Surrogate-model predictions

β-Ga2O3 (C2/m), interstitial Cr next to interstitial Li by ML-HSE06 hybrid DFT (remark: shallow levels aren't counted) -> (2+/+) thermodynamic transition level above the valence band edge 3.31 eV
beta-silicon nitride (P63/m), Ti_{Si}–Zr_{Si} by surrogate HSE06 hybrid DFT -> pairing energy (neutral defects, positive if bound) 0.09 eV
monoclinic ZrO2 (P21/c), Be on Zr's site next to interstitial vanadium (V, which isn't a vacancy) by ML-HSE06 hybrid DFT (remark: shallow levels aren't counted) -> (+/0) thermodynamic transition level below the conduction band edge 2.12 eV
sinoite (disilicon dinitride oxide), C_{N}–Cr_{i} by estimated HSE06 hybrid DFT -> pairing energy (C_{N}⁰ + Cr_{i}²⁺ -> (C_{N}–Cr_{i})²⁺, positive if bound) 0.7 eV
monoclinic hafnia (P21/c), F_{O}–Li_{Hf} by ML-HSE06 hybrid DFT -> pairing energy (F_{O}⁺ + Li_{Hf}⁻ -> (F_{O}–Li_{Hf})⁰, positive if bound) 0.94 eV
wurtzite zinc(II) oxide (P63mc), hydrogen hopping between interstitial positions, q=-1 by surrogate r2SCAN meta-GGA -> migration barrier 1.03 eV
sapphire (aluminum oxide), Sn_{Al}–V_{O} by ML-estimated HSE06 hybrid DFT -> pairing energy (Sn_{Al}⁻ + V_{O}⁻ -> (Sn_{Al}–V_{O})²⁻, positive if bound) 2.45 eV
hexagonal gallium(III) nitride, Be_{i}–Mn_{i} by ML-estimated HSE06 hybrid DFT -> pairing energy (n-type limit, E_F = E_c, positive if bound) 0.92 eV